Estimated by a model fitted to DFT

4H-SiC in P63mc, Ti on Si's site next to vanadium (V, which isn't a vacancy) on Si's site by ML-predicted HSE06 (remark: shallow levels aren't counted) → acceptor ionization energy (0/1−) 1.99 eV
wurtzite AlN, Ga_N-H_i complex by estimated HSE06 → complex binding energy, Ga_N(0) + H_i(-1) → Ga_N–H_i(-1) 1.25 eV
silicon, nearest-neighbour configuration of one Li atom in an interstitial position and substitutional Mg on the Si site by ML-HSE06 → binding energy at E_F = the conduction band's bottom 1.14 eV
CaF2 in Fm-3m, vacancy-mediated Te diffusion, fluorite-type, on F's site, paired with a vacancy of F, charge -2 by ML-predicted HSE06 → rate-limiting migration barrier 3.42 eV
α-Al2O3, nearest-neighbour pair of C at a site normally held by Al and one Nb atom in place of a host Al atom by ML-HSE06 → binding energy of the neutral pair 2.24 eV
GaAs, Ge interstitial in charge state -2, zinc-blende by ML-estimated r2SCAN → migration barrier 0.96 eV
TiO2, mobile interstitial Te carrying total charge +4, anatase by surrogate r2SCAN → diffusion barrier 1.83 eV
zinc-blende ZnS in F-43m, nearest-neighbour configuration of Cl at an interstitial site and one Ta atom in place of a host Zn atom by estimated HSE06 → energy lowering upon pairing, Ta_Zn(+1) + Cl_i(-1) → Ta_Zn–Cl_i(0) 0.85 eV
zinc-blende ZnTe, F on Te's site next to interstitial C by surrogate HSE06 (remark: shallow levels aren't counted) → location of ε(+1/0) above the valence band edge 0.9 eV
monoclinic HfO2, Ta substituting for Hf adjacent to Cu at a site normally held by Hf by estimated HSE06 → charge-neutral pair binding energy 4.06 eV
wurtzite GaN, Ga_i-Ga_i complex by surrogate HSE06 (remark: shallow levels aren't counted) → ε(+1/0) above the valence band maximum 2.83 eV
monoclinic ZrO2 in P21/c, complex of interstitial Mn and Nb on the Zr sublattice at nearest-neighbour separation by surrogate HSE06 → binding energy with pair and constituents neutral 0.39 eV
HfZrO4 in Pc, nearest-neighbor pair of Ta at a Hf site and In at a Hf site, an ordered alloy by ML-HSE06 (remark: shallow levels aren't counted) → energy of the -4/-5 transition above the valence band top 5.51 eV
germanium, one Li atom in an interstitial position directly beside P at a site normally held by Ge by estimated HSE06 → neutral complex dissociation energy 0.02 eV
rock-salt MgO, N on O's site next to Re on Mg's site by surrogate HSE06 → complex binding energy with E_F at the valence band's top -1.37 eV
β-Ga2O3, complex of F on the O site and an extra, interstitial Co atom by estimated HSE06 → binding energy (positive if they attract) (between neutral defects) -0.27 eV